ML-DFT-r2SCAN predicts that amorphous As43In9Ge14Te34 (remark: a learned potential made the glass) has a DC dielectric constant of 21. ML-DFT-r2SCAN gives amorphous SiO<sub>2</sub>–K<sub>2</sub>O (70.1 mol% SiO<sub>2</sub>, 29.9 mol% K<sub>2</sub>O) (remark: a learned potential made the glass) a DC dielectric constant of 6.2. ML-DFT-r2SCAN gives amorphous Hf<sub>38</sub>Sn<sub>3</sub>Sb<sub>59</sub> (at.%) (remark: a learned potential made the glass) a DC dielectric constant of 21. ML-DFT-r2SCAN predicts that amorphous Hf34P66 at 2.487 g/cm³ (remark: a learned potential made the glass) has a DC dielectric constant of 19. ML-DFT-r2SCAN gives amorphous TiO<sub>2</sub>–SiO<sub>2</sub>–Ga<sub>2</sub>O<sub>3</sub>–In<sub>2</sub>O<sub>3</sub> (59.6 mol% TiO<sub>2</sub>, 28.1 mol% SiO<sub>2</sub>, 6.7 mol% Ga<sub>2</sub>O<sub>3</sub>, 5.6 mol% In<sub>2</sub>O<sub>3</sub>) (remark: a learned potential made the glass) a DC dielectric constant of 15. ML-DFT-r2SCAN predicts that amorphous Ni62B25P13 oxide (remark: a learned potential made the glass) has a DC dielectric constant of 8. ML-DFT-r2SCAN gives amorphous BaO–SnO<sub>2</sub>–SiO<sub>2</sub> (54 mol% BaO, 29 mol% SnO<sub>2</sub>, 17 mol% SiO<sub>2</sub>) (remark: a learned potential made the glass) a DC dielectric constant of 13. ML-DFT-r2SCAN gives amorphous Si<sub>0.62</sub>Al<sub>0.38</sub>O<sub>1.53</sub>N<sub>0.19</sub> (remark: a learned potential made the glass) a DC dielectric constant of 5.7. ML-DFT-r2SCAN gives amorphous H<sub>66</sub>N<sub>34</sub> (2.151 g/cc) (remark: a learned potential made the glass) a DC dielectric constant of 6.0. ML-DFT-r2SCAN predicts that amorphous HfO<sub>2</sub>–La<sub>2</sub>O<sub>3</sub>–SiO<sub>2</sub>–Al<sub>2</sub>O<sub>3</sub> (54.4 mol% HfO<sub>2</sub>, 14.2 mol% La<sub>2</sub>O<sub>3</sub>, 27.2 mol% SiO<sub>2</sub>, 4.1 mol% Al<sub>2</sub>O<sub>3</sub>) (remark: a learned potential made the glass) has a DC dielectric constant of 16. ML-DFT-r2SCAN gives amorphous Al76Hf21La3 oxide (remark: a learned potential made the glass) a DC dielectric constant of 11. ML-DFT-r2SCAN predicts that amorphous In18Ge9Se73 (remark: a learned potential made the glass) has a DC dielectric constant of 14. ML-DFT-r2SCAN gives amorphous In<sub>2</sub>O<sub>3</sub>–ZnO–SiO<sub>2</sub>–Ga<sub>2</sub>O<sub>3</sub> (34.5 mol% In<sub>2</sub>O<sub>3</sub>, 55.2 mol% ZnO, 6.9 mol% SiO<sub>2</sub>, 3.4 mol% Ga<sub>2</sub>O<sub>3</sub>) (remark: a learned potential made the glass) a DC dielectric constant of 14. ML-DFT-r2SCAN gives amorphous N45Hf46Ni9 at 3.084 g/cm³ (remark: a learned potential made the glass) a DC dielectric constant of 17. ML-DFT-r2SCAN predicts that amorphous Ge<sub>9</sub>Sb<sub>28</sub>Te<sub>5</sub>Se<sub>58</sub> (at.%) (remark: a learned potential made the glass) has a DC dielectric constant of 20. ML-DFT-r2SCAN gives amorphous Ti83Y12Zr5 oxide (remark: a learned potential made the glass) a DC dielectric constant of 30.